Learned estimates of DFT results (not simulated directly):

Calculations on Fe3Sn/a-Al2O3 with ML-r²SCAN (remark: a learned potential made the glass) yield an ideal work of separation with unrelaxed surfaces of 0.39 J/m2.
Calculations on AgZr on amorphous HfO2 with ML-r²SCAN (remark: a learned potential made the glass) yield an ideal work of separation with unrelaxed surfaces of 2.13 J/m2.